{"compound": "Cr₅Ge₃", "space_group": "#193", "method": "ML-DFT (r2SCAN)", "room-temperature resistivity [μΩ·cm]": 110}
{"compound": "silicon monoselenide", "space_group": "#12", "method": "ML-DFT (PBEsol)", "room-temperature resistivity [μΩ·cm]": 47}
{"compound": "Y₅Zn₄Ga₈Ir₆", "space_group": "#164", "method": "ML-DFT (r2SCAN)", "room-temperature resistivity [μΩ·cm]": 65}
{"compound": "Hf₁₇Sc₇Nb₃N₂₇", "space_group": "#139", "method": "ML-DFT (PBEsol)", "room-temperature resistivity [μΩ·cm]": 24.3}
{"compound": "La₂Pu₃Be₁₂SbRh₃", "space_group": "#115", "method": "ML-DFT (r2SCAN)", "room-temperature resistivity [μΩ·cm]": 103}
{"compound": "Zr₅Y₃N₈", "space_group": "#166", "method": "ML-DFT (PBEsol)", "room-temperature resistivity [μΩ·cm]": 13.5}
{"compound": "Hf3Cr10Ni3", "space_group": "P42/nbc", "method": "ML-DFT (PBEsol)", "room-temperature resistivity [μΩ·cm]": 95}
{"compound": "Y₃Cu₄", "space_group": "#164", "method": "ML-PBEsol with spin–orbit coupling", "room-temperature resistivity [μΩ·cm]": 51}
{"compound": "Au₂HfSi", "space_group": "#225", "method": "ML-PBEsol with spin–orbit coupling", "room-temperature resistivity [μΩ·cm]": 48}
{"compound": "Nb₂SiB₂", "space_group": "#59", "method": "ML-DFT (r2SCAN)", "room-temperature resistivity [μΩ·cm]": 17.2}
{"compound": "Ti7N2", "space_group": "P-1", "method": "ML-DFT (PBEsol)", "room-temperature resistivity [μΩ·cm]": 118}
{"compound": "Ca2Ni3Fe8Al6", "space_group": "R-3m", "method": "ML-DFT (r2SCAN)", "room-temperature resistivity [μΩ·cm]": 37.5}
{"compound": "La3Pt4", "space_group": "R-3", "method": "ML-DFT (r2SCAN)", "room-temperature resistivity [μΩ·cm]": 74}
{"compound": "Pr₂Zn₂Sb₃", "space_group": "#63", "method": "ML-DFT (r2SCAN)", "room-temperature resistivity [μΩ·cm]": 67}
{"compound": "Zr₁₇Ta₅Si₂C₂", "space_group": "#166", "method": "ML-DFT (r2SCAN)", "room-temperature resistivity [μΩ·cm]": 203}
{"compound": "TiW₂C₃", "space_group": "#194", "method": "ML-DFT (PBEsol)", "room-temperature resistivity [μΩ·cm]": 20.5}
{"compound": "HfGeN", "space_group": "P4/nmm", "method": "ML-DFT (r2SCAN)", "room-temperature resistivity [μΩ·cm]": 18.9}
{"compound": "TbNd3CuAs3", "space_group": "P6/mmm", "method": "ML-DFT (r2SCAN)", "room-temperature resistivity [μΩ·cm]": 68}
{"compound": "Na₃U₉Sb₄", "space_group": "#82", "method": "ML-PBEsol with spin–orbit coupling", "room-temperature resistivity [μΩ·cm]": 211}
{"compound": "SmPdSb₂", "space_group": "#129", "method": "ML-DFT (r2SCAN)", "room-temperature resistivity [μΩ·cm]": 54}
{"compound": "La₂PdPt₃As₄", "space_group": "#115", "method": "ML-DFT (r2SCAN)", "room-temperature resistivity [μΩ·cm]": 47}
{"compound": "Ti₃In₂Sn₂", "space_group": "#12", "method": "ML-DFT (PBEsol)", "room-temperature resistivity [μΩ·cm]": 83}
{"compound": "NbZr3", "space_group": "P63/mmc", "method": "ML-PBEsol with spin–orbit coupling", "room-temperature resistivity [μΩ·cm]": 60}
{"compound": "AgTe₅", "space_group": "#63", "method": "ML-DFT (PBEsol)", "room-temperature resistivity [μΩ·cm]": 35.0}
{"compound": "MnPdP", "space_group": "#160", "method": "ML-DFT (r2SCAN)", "room-temperature resistivity [μΩ·cm]": 72}
{"compound": "BaGa₁₂Pd₂Pt₂", "space_group": "#221", "method": "ML-DFT (r2SCAN)", "room-temperature resistivity [μΩ·cm]": 28.5}
{"compound": "SmAu₅Ag₂", "space_group": "#139", "method": "ML-DFT (PBEsol)", "room-temperature resistivity [μΩ·cm]": 12.7}
{"compound": "CaY₂CSb", "space_group": "#123", "method": "ML-DFT (r2SCAN)", "room-temperature resistivity [μΩ·cm]": 37.2}
{"compound": "MnCr₈B₁₆Mo₄Pd₃", "space_group": "#2", "method": "ML-DFT (r2SCAN)", "room-temperature resistivity [μΩ·cm]": 68}
{"compound": "Nd₄Mg₇NiRh₄", "space_group": "#63", "method": "ML-DFT (r2SCAN)", "room-temperature resistivity [μΩ·cm]": 57}
{"compound": "Mg6Ti42Si7SnGe8", "space_group": "P4/mmm", "method": "ML-DFT (PBEsol)", "room-temperature resistivity [μΩ·cm]": 114}
{"compound": "Ba3Sr3As2N", "space_group": "P21/c", "method": "ML-DFT (r2SCAN)", "room-temperature resistivity [μΩ·cm]": 139}